Task: estimate the ML-r²SCAN result for HfSc2Zn3 (P4/mmm).
Answer: shear modulus μ 51 GPa

Task: estimate the ML-r²SCAN result for Ba3SrAl8 (R3m).
Answer: shear modulus μ 32.8 GPa

Task: estimate the ML-r²SCAN result for Ca4O9Tl3 (C2/m).
Answer: shear modulus μ 45.6 GPa

Q: What does ML-r2SCAN+U give for Sr3Co2O6 (Cmce)?
A: The shear modulus μ is 61 GPa.